Approximate values: calculated results with some random noise added.

For Ga replacing Ge or Si at the interface between Si0.75Ge0.25 and the Si(110) substrate (1.19×10¹⁴/cm²) (remark: the alloy is an ordered stand-in), the segregation energy from bulk Si0.75Ge0.25 expected from approximate DFT-r2SCAN is 0.0 eV.
The approximate DFT-HSE06 number for the segregation energy from bulk GaN of O replacing N at the interface between AlN and the GaN(0001) substrate (2.85×10¹⁴/cm²) is about 0.1 eV.
Evaluating the segregation energy from bulk In0.5Al0.5As for Ga_Al or Ga_In at the In0.5Al0.5As/InP(001) interface (1.43×10¹⁴/cm²) with approximate DFT-HSE06 gives about -0.12 eV.
Entry for Fe_Ga or Fe_In at the In0.25Ga0.75As/GaAs(001) interface (1.56×10¹⁴/cm²): approximate DFT-HSE06 segregation energy from bulk In0.25Ga0.75As = 0.00 eV.
The value we adopt for the approximate DFT-HSE06 energy change on moving the impurity from bulk silicon to the interface of Pb substituting for Si at the interface between GaP and the Si(001) substrate (1.69×10¹⁴/cm²) is -0.04 eV.
Approximate DFT-r2SCAN predicts the segregation energy from bulk GaN for O replacing N at the interface between AlN and the GaN(0001) substrate (2.85×10¹⁴/cm²) to be 0.15 eV.
Within approximate DFT-r2SCAN, the segregation energy from bulk GaN for Mn_Ga or Mn_In at the In0.25Ga0.75N/GaN(0001) interface (2.85×10¹⁴/cm²) (remark: a nearly equal site gives another shift) comes to -0.15 eV.
Going by approximate DFT-HSE06, the segregation energy from bulk Al0.25Ga0.75N for Be_Al or Be_Ga at the Al0.25Ga0.75N/GaN(0001) interface (2.85×10¹⁴/cm²) should be -0.02 eV.
Method: approximate DFT-r2SCAN; property: energy change on moving the impurity from bulk silicon to the interface; structure: Li as an interstitial at the interface of Si on Si0.75Ge0.25(001) (1.66×10¹⁴ per cm²) (remark: the alloy is an ordered stand-in); value: about -0.04 eV.
Here the segregation energy from bulk Si0.5Ge0.5 for C replacing Ge or Si at the interface between Si0.5Ge0.5 and the Si(111) substrate (0.65×10¹⁴/cm²) (remark: the alloy is an ordered stand-in) is given by approximate DFT-r2SCAN as -0.11 eV.
The approximate DFT-HSE06 functional places the segregation energy from bulk Si0.75Ge0.25 for substitutional In on Ge or Si sites at the Si/Si0.75Ge0.25(001) heterointerface (1.66×10¹⁴/cm²) (remark: the alloy is an ordered stand-in) at 0.0 eV.
